# Approximate values from a learned model for possibly hypothetical materials (not calculations)

With ML-r2SCAN meta-GGA, we obtain for C5 Mo1 Ti4 (space group I4/m) a reflectivity at 650 nm of 43 %. Calculations on As1 Hg3 I3 (space group Pm) with ML-r²SCAN+rVV10 yield a ΔE(VB1–VB2) of 0.07 eV. With ML-r²SCAN+U shifted to the HSE06 gap, we obtain for F6 Li1 Mo1 Rb1 (space group I422) an ordinary index no at 589 nm (E ⊥ c) of 1.5. Calculations on AgFe5Se8 (space group P-42m) with ML-r²SCAN+rVV10 yield an equivalent Debye temperature for the first phonon frequency moment of 300 K. Calculations on Ba2CdHfTe5 (space group Cmc21) with ML-r²SCAN+rVV10 and r²SCAN yield an energy harvesting figure of merit in the optimum orientation of 0.5 GPa. With ML-r2SCAN meta-GGA, we obtain for As3 Ir1 O9 (space group P1̄) a ΔE(VB1–VB2) of 0.18 eV. With ML-r2SCAN meta-GGA, we obtain for Ag5 Al1 Ba3 Ca2 Zn2 (space group Amm2) a smallest principal plasma frequency of 2.4 eV. With ML-r2SCAN meta-GGA, we obtain for Ga7 In1 O24 Ti7 Zr1 (space group C2/m) an estimated volume deformation potential of the minimum direct band gap of 1.6 eV.